Machine-learning estimates, not calculations

Formula & Functional & Remark & Work of separation [J/m²] \\
\hline
Fd-3m Si(110) on Fm-3m NaI(110) & estimated r2SCAN+rVV10 & - & 0.45 \\
Ce(001)/α-MoB-type WB(110) interface & estimated r2SCAN+rVV10 & this method has passed no lab check, and failed one on pairs that react & 3.38 \\
P-3m1 BaMg2As2(0001) on F-43m AlP(111)A & estimated r2SCAN+rVV10 & - & 1.17 \\
Pmn21 Ag3PS4(100) on Ibam Ba2ZnAs2(010) & estimated r2SCAN+rVV10 & - & 1.04 \\
SrS(100) (Fm$\bar{3}$m) grown on CuCrO$_{2}$(1$\bar{1}$02) (R$\bar{3}$m) & estimated r2SCAN+rVV10 & - & 0.79 \\
CuBS$_{2}$(101) (I$\bar{4}$2d) grown on Ca$_{4}$As$_{2}$O(001) (I4/mmm) & estimated r2SCAN+rVV10 & - & 1.39 \\
AuZn(110) (Pm$\bar{3}$m) grown on Cu$_{2}$CdSiTe$_{4}$(001) (I$\bar{4}$2m) & estimated r2SCAN+rVV10 & this method failed a lab check: work of separation & 0.92 \\
Gd$_{2}$BiO$_{2}$(101) (I4/mmm) grown on FePt(001) (P4/mmm) & estimated r2SCAN+rVV10 & - & 2.44 \\
ThNi$_{2}$(10$\bar{1}$0) (P6/mmm) grown on PdAs$_{2}$(111) (Pa$\bar{3}$) & estimated r2SCAN+rVV10 & - & 3.65 \\
HfIr$_{3}$(100) (Pm$\bar{3}$m) grown on Ti$_{2}$GaN(10$\bar{1}$1) (P6$_{3}$/mmc) & estimated r2SCAN+rVV10 & - & 4.63 \\
cubic Cs2PtCl6(110)/SiO2(100) (P4_12_12) interface & estimated r2SCAN+rVV10 & - & 0.81 \\
Zr(10$\bar{1}$1) (P6$_{3}$/mmc) grown on BaZnOS(110) (Cmcm) & estimated r2SCAN+rVV10 & this method failed a lab check: work of separation & 3.04 \\